Estimates for ideal, clean interfaces

P63/mmc Mg(0001) on P42/mnm TiO2(101) by ML-predicted r²SCAN+rVV10 (remark: this method failed a lab check: work of separation) → interface separation energy 1.45 J m⁻²
Na<sub>2</sub>S (111) [Fm-3m] on top of KNdTe<sub>2</sub> (0001) [R-3m] by ML-predicted r²SCAN+rVV10 → interface separation energy 0.45 J m⁻²